Surrogate-model predictions

{"compound": "PtSb(10-11) on top of lanthanum dihydride (111)", "method": "surrogate r2SCAN+rVV10", "work of separation [J/m²]": 2.25}
{"compound": "trivanadium silicide (110) on top of Bi2Al4O9(100)", "method": "surrogate r2SCAN+rVV10", "remark": "this method failed a lab check: work of separation", "work of separation [J/m²]": 2.32}
{"compound": "tantalum(110) on top of copper dialuminide (211)", "method": "surrogate r2SCAN+rVV10", "work of separation [J/m²]": 4.07}
{"compound": "rubidium tetrachlorozincate (010) on top of RbYS2(10-14)", "method": "surrogate r2SCAN+rVV10", "work of separation [J/m²]": 0.33}
{"compound": "PdCoO2(01-12) on top of SrPd2(111)", "method": "surrogate r2SCAN+rVV10", "work of separation [J/m²]": 1.9}
{"compound": "film of Pt3Sn(111) on C-terminated tungsten carbide (0001)", "method": "surrogate r2SCAN+rVV10", "remark": "this method has passed no lab check, and failed one on pairs that react", "work of separation [J/m²]": 4.14}
{"compound": "V3Sn(100) on top of boron arsenide (100)", "method": "surrogate r2SCAN+rVV10", "remark": "this method failed a lab check: work of separation", "work of separation [J/m²]": 3.08}
{"compound": "Ba3Nb2O8(0001) on top of Ba5Nb4O15(0001)", "method": "surrogate r2SCAN+rVV10", "work of separation [J/m²]": 1.62}
{"compound": "niobium arsenide (101) on top of Ti2AlN(0001)", "method": "surrogate r2SCAN+rVV10", "work of separation [J/m²]": 3.9}
{"compound": "titanium aluminide (101) on top of BaAg2(011)", "method": "surrogate r2SCAN+rVV10", "work of separation [J/m²]": 1.73}
{"compound": "Tl(0001) on B-ended MgB2(10−14) (aluminium diboride structure)", "method": "surrogate r2SCAN+rVV10", "remark": "this method has passed no lab check, and failed one on pairs that react", "work of separation [J/m²]": 1.13}
{"compound": "Fd-3m LaMg2(111) on P-3m1 ZrTe2(0001)", "method": "surrogate r2SCAN+rVV10", "work of separation [J/m²]": 1.34}
{"compound": "thallium(10-10) on top of calcium fluoride (111)", "method": "surrogate r2SCAN+rVV10", "remark": "this method failed a lab check: work of separation", "work of separation [J/m²]": 0.29}
{"compound": "LaCuO3(01-12) on top of CoPt(100)", "method": "surrogate r2SCAN+rVV10", "work of separation [J/m²]": 3.95}
{"compound": "LuPd(111) on top of TmIn3(111)", "method": "surrogate r2SCAN+rVV10", "work of separation [J/m²]": 2.3}
{"compound": "indium(101) on top of FeAl6(001)", "method": "surrogate r2SCAN+rVV10", "work of separation [J/m²]": 1.6}
{"compound": "I4/mmm Mn2Au(001) on I41/a HfGeO4(103)", "method": "surrogate r2SCAN+rVV10", "remark": "this method failed a lab check: work of separation", "work of separation [J/m²]": 2.49}
{"compound": "YMg(111) on top of scandium dodecaboride (111)", "method": "surrogate r2SCAN+rVV10", "work of separation [J/m²]": 4.64}
{"compound": "film of indium(101) on ruthenium dioxide (100)", "method": "surrogate r2SCAN+rVV10", "remark": "this method has passed no lab check, and failed one on pairs that react", "work of separation [J/m²]": 1.64}
{"compound": "hexagonal cadmium selenide (10-10) on top of cubic germanium telluride (111)", "method": "surrogate r2SCAN+rVV10", "work of separation [J/m²]": 0.66}
{"compound": "film of cerium(001) on rutile-structured germanium dioxide (110)", "method": "surrogate r2SCAN+rVV10", "remark": "this method failed a lab check: a work of adhesion's change between two substrates", "work of separation [J/m²]": 2.82}
{"compound": "tungsten mononitride (10-10) on top of dysprosium dihydride (110)", "method": "surrogate r2SCAN+rVV10", "work of separation [J/m²]": 2.06}
{"compound": "palladium(110) on top of niobium arsenide (103)", "method": "surrogate r2SCAN+rVV10", "work of separation [J/m²]": 3.16}
{"compound": "boron subarsenide (01-12) on top of 6H silicon carbide (0001)A", "method": "surrogate r2SCAN+rVV10", "work of separation [J/m²]": 3.39}